Estimates, from a fitted model

compound | ML-estimated bandgap [eV]
InH0.3Br2.7: 3.2
Ga6P10In: 1.7
Cs0.3K2.7Ta3B2O12: 4.2
PbZr0.56Ti0.44O3 (No. 99): 3.6
LiAg3TiTe4: 1.4
Cs5Bi(GeSe3)4: 1.8
NaNbS3: 1.4
HgSiN2: 2.6